All values below are estimates from a machine-learned model of what the named method would give, not calculations or measurements. Some random noise has been added.

Entry for a defect pair of a Co interstitial defect and a S interstitial defect in monoclinic HfO<sub>2</sub>: ML-predicted HSE E<sub>bind</sub> (isolated defects minus complex) for neutral defects = about 3.5 eV.
The ML-predicted HSE number for the complex binding energy for neutral defects (energy released on pairing) of the titanium-boron pair (Ti_Be–Bᵢ) in wurtzite BeO (P6₃mc) is about 0.4 eV.
As for the (Nb_In + Cr_Ga) complex in CuAu-I ordered InGaAs2 (P-4m2, alloy with ordered site occupancy), the binding energy (positive if they attract) (between neutral defects) with ML-predicted HSE comes out at 0.62 eV.
As for P at a site normally held by Mo paired with substitutional As on the Mo site at nearest-neighbour distance in monolayer MoS₂, the binding energy (cost of moving the two defects far apart, all species neutral) with ML-predicted HSE comes out at 1.1 eV.
In the ML-predicted HSE description of oxygen substituting for arsenic next to phosphorus substituting for arsenic in cubic gallium monoarsenide, the Eb (energy cost of separating the pair) for neutral defects is about 0.3 eV.
ML-predicted HSE binding energy of the complex for neutral defects (energy released on pairing) for a vacancy of O next to interstitial Ta in bixbyite In2O3 (Ia-3): 0.85 eV.
Our ML-predicted HSE estimate of the Eb for neutral pair from neutral constituents (positive if bound) for interstitial Na next to interstitial W in cubic Sc2O3 (Ia-3) is -0.1 eV.
Note on a La_Si-Bᵢ pair in 4H-SiC: association energy (neutral defects, positive means attraction) with ML-predicted HSE is about 2.87 eV.
Entry for Ti on Ga's site next to interstitial Mn in InGaZnO4 (P2/m, an ordered alloy): ML-predicted HSE complex binding energy (neutral pair from neutral constituents, > 0 is attractive) = 0.5 eV.
Property: pair binding energy for neutral defects (positive means attraction); system: a Ni–Ni defect pair (Ni_i–Ni_i) in rutile stannic oxide; ML-predicted HSE value: 0.4 eV.
The table lists the ML-predicted HSE E_bind (positive = bound) for neutral pair from neutral constituents for the (Sb_{O}–W_{Ti}) defect complex in rutile titanium dioxide as -1.2 eV.
Applied to the Se–Ru complex (Se_O–Ru_i) in sinoite (disilicon dinitride oxide), ML-predicted HSE gives the pair binding energy (neutral pair from neutral constituents, positive if bound) as about 0.83 eV.
With the ML-predicted HSE functional, the binding energy (positive if bound) for neutral pair from neutral constituents for a defect pair of a substitutional Sc impurity at the In site and a missing In atom in cubic In2O3 works out to -0.1 eV.
At the ML-predicted HSE level, the complex binding energy (neutral defects, > 0 is attractive) for H on As's site next to interstitial Ti in zinc-blende AlAs (F-43m) is about 1.68 eV.
